| crystal | theory | interface energy [J/m²] |
|---|---|---|
| Pt₂Te₃ on top of 3C-SiC (110) | ML-r2SCAN | 1.7 |